# Learned estimates of DFT results

When CoFeGd (Imma) is calculated with ML-DFT-r2SCAN, the saturation magnetization is 1.137 T.